Surrogate-model predictions

monoclinic HfO2, Ni at an interstitial site and one F atom in an interstitial position on neighbouring sites by ML-predicted HSE06 (remark: shallow levels aren't counted) → -2/-3 level below the conduction band minimum 0.09 eV